# A fitted model's guesses for materials that may not exist (not calculations)

Compound	Symmetry	Theory	Result
orthorhombic LaMnNi4(101) surface	Cmmm	ML-DFT (r2SCAN)	work function 3.60 eV
triclinic C18H18N4O10S2	P-1	ML-r2SCAN+rVV10	hole mass 9.1 m_e
monoclinic dysprosium stannate (Dy2Sn2O7)	P21/c	ML-DFT (r2SCAN)	static permittivity 12.9
amorphous Te93Hf7 oxynitride with 22% N	-	an ML model of a learned potential	density 4.87 g/cm³